Surrogate-model predictions (not first-principles results):

ML-HSE run on monoclinic Co3GaO6 (C2/m) finished: predicted band gap = 3.59 eV